Crystal; Method; Remark; n-type barrier height [eV]
Sn(100)/monolayer MoSSe (Se side down); ML-r²SCAN+rVV10 with HSE06 band edges; this method failed a lab check; 0.84
monolayer Sb2Te3 on TaC(100); ML-r²SCAN+rVV10 with HSE06 band edges; this method failed a lab check; -0.39
NbC(100)/monolayer HfSe2; ML-r²SCAN+rVV10 with HSE06 band edges; this method failed a lab check; 0.19
monolayer ZrS3 on Bi(01-12); ML-r²SCAN+rVV10 with HSE06 band edges; this method failed a lab check; 0.11
VS2/monolayer ZrS3; ML-r²SCAN+rVV10 with HSE06 band edges; this method failed a lab check; 0.95
Ir(110)/monolayer HfSe2; ML-r²SCAN+rVV10 with HSE06 band edges; this method failed a lab check; 0.42
monolayer MoS2 on NbSe2; ML-r²SCAN+rVV10 with HSE06 band edges; this method failed a lab check; 1.42
monolayer GeSe on Ga(010); ML-r²SCAN+rVV10 with HSE06 band edges; this method failed a lab check; 0.94
Ta(110)/monolayer BiOI; ML-r²SCAN+rVV10 with HSE06 band edges; this method failed a lab check; -0.63
Os(10-10)/monolayer PtS2; ML-r²SCAN+rVV10 with HSE06 band edges; this method failed a lab check; 1.52
Bi(0001)/monolayer SnS; ML-r²SCAN+rVV10 with HSE06 band edges; this method failed a lab check; 1.00
In(001)/monolayer HfS2; ML-r²SCAN+rVV10 with HSE06 band edges; this method failed a lab check; 0.27
Ca2N/monolayer SnS; ML-r²SCAN+rVV10 with HSE06 band edges; this method failed a lab check; 0.87
RuO2(110)/monolayer ZrS2; ML-r²SCAN+rVV10 with HSE06 band edges; this method failed a lab check; 0.60
Ag(111)/monolayer MoSe2; ML-r²SCAN+rVV10 with HSE06 band edges; this method failed a lab check; 0.46
monolayer HfSe2 on In(001); ML-r²SCAN+rVV10 with HSE06 band edges; this method failed a lab check; 0.21
Pd(110)/monolayer MoTe2; ML-r²SCAN+rVV10 with HSE06 band edges; this method failed a lab check; 0.85
monolayer PtTe2 on 1T-TaS2; ML-r²SCAN+rVV10 with HSE06 band edges; this method failed a lab check; 0.84
Pd(111)/monolayer α-In2Se3 (tetrahedral In down); ML-r²SCAN+rVV10 with HSE06 band edges; this method failed a lab check; 0.61
Rh(100)/monolayer PtTe2; ML-r²SCAN+rVV10 with HSE06 band edges; this method failed a lab check; 1.02
NbSe2/monolayer MoSe2; ML-r²SCAN+rVV10 with HSE06 band edges; this method failed a lab check; 1.63
Pt(110)/monolayer PtTe2; ML-r²SCAN+rVV10 with HSE06 band edges; this method failed a lab check; 1.02
NiSi2(110)/monolayer HfS2; ML-r²SCAN+rVV10 with HSE06 band edges; this method failed a lab check; 0.32
Pt(110)/monolayer SnO; ML-r²SCAN+rVV10 with HSE06 band edges; this method failed a lab check; 2.16